Neural-network predictions for possibly hypothetical materials (not first-principles results).

With ML-r2SCAN meta-GGA, we obtain for hexagonal SnNb₃Se₆ in P6₃/mcm a second-order elastic constant C33 of 87 GPa. Calculations on tetragonal Sc₂CrMnC in P4/mmm with ML-r2SCAN meta-GGA yield a second-order elastic constant C66 of 51.3 GPa. With ML-r2SCAN+rVV10 shifted to the HSE06 gap, we obtain for rhombohedral KRbNaTl₅Cl₁₂ in R3m an ideal solar conversion efficiency of a 0.5 micron thick PV cell without phonon-assisted absorption of 4.4 %. With ML-r2SCAN meta-GGA, we obtain for a monoclinic Y₂CaTiO₆(101̄) slab in P2₁/c a position of filled surface states above the valence band edge of 0.322 eV.